Compound & Symmetry & Theory & Average interband contribution to Im(ε) in the 800–2500 nm range \\
\hline
cubic YTa & Pm$\bar{3}$m, No. 221 & ML-r2SCAN meta-GGA & 36 \\
Y6Co2Hg & Immm & ML-r2SCAN meta-GGA & 36 \\